ScPd₃ in contact with β-Ga₂O₃(100) by ML-r²SCAN with HSE06 band edges (remark: this method failed a lab check) → electron barrier 0.28 eV
Pd2Ge on β-Ga2O3(100) by ML-r²SCAN with HSE06 band edges (remark: this method failed a lab check) → electron barrier 0.68 eV
dimolybdenum carbide in contact with silicon(110), with interfacial Pd by ML-r²SCAN with HSE06 band edges (remark: this method failed a lab check) → electron barrier 0.54 eV
NbPd₃ in contact with O-terminated diamond(001) by ML-r²SCAN with HSE06 band edges (remark: this method failed a lab check) → electron barrier 3.05 eV
PtTe in contact with β-Ga₂O₃(100) by ML-r²SCAN with HSE06 band edges (remark: this method failed a lab check) → electron barrier 1.06 eV
yttrium dicarbide in contact with diamond(001) by ML-r²SCAN with HSE06 band edges (remark: this method failed a lab check) → electron barrier 4.44 eV
tungsten digermanide in contact with beryllium telluride (001) by ML-r²SCAN with HSE06 band edges (remark: this method failed a lab check) → electron barrier 1.79 eV
VGe2 on Ge(111) by ML-r²SCAN with HSE06 band edges (remark: this method failed a lab check) → electron barrier 0.65 eV
Hf₂Au in contact with H-terminated diamond(001) by ML-r²SCAN with HSE06 band edges (remark: this method failed a lab check) → electron barrier 4.82 eV
NiAl on Ga2AsSb(001) by ML-r²SCAN with HSE06 band edges (remark: this method failed a lab check) → electron barrier 0.09 eV
LaIr₅ in contact with AlGaSb₂(001) by ML-r²SCAN with HSE06 band edges (remark: this method failed a lab check) → electron barrier 0.35 eV
Cr3Ge on H-terminated diamond(111) by ML-r²SCAN with HSE06 band edges (remark: this method failed a lab check) → electron barrier 4.81 eV
ScRu in contact with silicon(001), with interfacial S by ML-r²SCAN with HSE06 band edges (remark: this method failed a lab check) → electron barrier 0.28 eV
HfPt3 on 3C-SiC(110) by ML-r²SCAN with HSE06 band edges (remark: this method failed a lab check) → electron barrier 0.63 eV
V₃Pd in contact with 4H-SiC(0001̄) by ML-r²SCAN with HSE06 band edges (remark: this method failed a lab check) → electron barrier 1.23 eV
platinum dialuminide in contact with N-terminated diamond(110) by ML-r²SCAN with HSE06 band edges (remark: this method failed a lab check) → electron barrier 2.40 eV
scandium diboride in contact with AlGaN₂(0001̄) by ML-r²SCAN with HSE06 band edges (remark: this method failed a lab check) → electron barrier 0.21 eV
BeAu in contact with silicon(001), with interfacial Er by ML-r²SCAN with HSE06 band edges (remark: this method failed a lab check; 4f levels left out) → electron barrier 0.38 eV
AuSn in contact with germanium(110) by ML-r²SCAN with HSE06 band edges (remark: this method failed a lab check) → electron barrier 0.68 eV
barium in contact with AlGaAs₂(110) by ML-r²SCAN with HSE06 band edges (remark: this method failed a lab check) → electron barrier 0.76 eV
Zr₃Si₂ in contact with beryllium telluride (001) by ML-r²SCAN with HSE06 band edges (remark: this method failed a lab check) → electron barrier 1.67 eV
LaS on InGaAs2(110) by ML-r²SCAN with HSE06 band edges (remark: this method failed a lab check) → electron barrier -0.05 eV
NiB on InAs(110) by ML-r²SCAN with HSE06 band edges (remark: this method failed a lab check) → electron barrier -0.51 eV
SnP3 on O-terminated diamond(001) by ML-r²SCAN with HSE06 band edges (remark: this method failed a lab check) → electron barrier 2.76 eV